Surrogate-model predictions

At the ML-r²SCAN+rVV10 level, cubic Nb(110)/monoclinic Cu₆Sn₅(100) shows an interfacial work of separation of 3 J/m2.